Estimates for ideal, clean interfaces

Crystal & Theory & Remark & Work of separation [J/m²] \\
\hline
monoclinic MoO$_{2}$(010) on ThOSe(001) & ML-predicted r2SCAN+rVV10 & this method failed a lab check: work of separation & 0.3 \\
Pm-3m Ni3Ge(100) on Pnma TiB(001) & ML-predicted r2SCAN+rVV10 & - & 5.4 \\
ThTe(110) on FePt(001) & ML-predicted r2SCAN+rVV10 & - & 3.4 \\
Ta(110) on SrGeTeO$_{6}$(11$\bar{2}$0) & ML-predicted r2SCAN+rVV10 & this method failed a lab check: work of separation & 4.5 \\
MgB$_{2}$(10$\bar{1}$0) on monoclinic Ga$_{2}$O$_{3}$(100) & ML-predicted r2SCAN+rVV10 & this method failed a lab check: work of separation & 1.8 \\
CuZn(110)–anti-anatase-structured Mo$_{2}$N(101) interface & ML-predicted r2SCAN+rVV10 & this method has passed no lab check, and failed one on pairs that react & 2.7 \\
Fd-3m LiGa(111) on Fd-3m LaNi2(111) & ML-predicted r2SCAN+rVV10 & - & 1.9 \\
TaAs(103) on Rb$_{2}$Se$_{3}$(110) & ML-predicted r2SCAN+rVV10 & this method failed a lab check: work of separation & 0.7 \\
PrMg(100) on SnSe$_{2}$(0001) & ML-predicted r2SCAN+rVV10 & this method failed a lab check: work of separation & 3.3 \\
MgPd(110) on TiGa$_{3}$(112) & ML-predicted r2SCAN+rVV10 & - & 2.4 \\
Pt(100) on TiRu(100) & ML-predicted r2SCAN+rVV10 & - & 6.5 \\
Fe$_{3}$Al(100) on Ta(110) & ML-predicted r2SCAN+rVV10 & - & 4.3 \\